crystal & symmetry & system & method & remark & result \\
\hline
film of K2SnCl6(110) on CsS(101) & - & - & ML-r2SCAN+rVV10 & this method failed a lab check & work of separation 0.26 J/m² \\
In9Ga3B4CN3 & Pnma & (211) surface & ML-r²SCAN & - & surface energy 0.57 J/m2 \\
Rb2TiTeO6 & Fm-3m, no. 225 & (100) facet, from the bulk band edges & ML-r2SCAN+rVV10 & - & ionization energy 4.65 eV \\
β-Al0.5Ga1.5O3/β-Al0.5In0.25Ga1.25O3 on β-Al0.5Ga1.5O3(−201) & - & - & an ML model of a dielectric-dependent hybrid + spin-orbit coupling & this method failed a lab check & electron barrier from the first layer into the second -0.10 eV \\
amorphous Se60Sn23Te17 & - & - & ML-r2SCAN+rVV10 & a learned potential made the glass & density 4.99 g/cm³ \\
Cu(111)/PbZrO3(100) & - & - & ML-r2SCAN+rVV10 with HSE06 band edges & this method failed a lab check & electron barrier 2.02 eV \\
film of SrP(10-10) on Sb2Te2Se(0001) & - & - & ML-r2SCAN+rVV10 & this method failed a lab check & work of separation 0.67 J/m² \\
Rb2NaCaS6 (rubidium sodium calcium sulfide) & I4/m, no. 87 & - & ML-r²SCAN & - & hole mass 3.8 m_e \\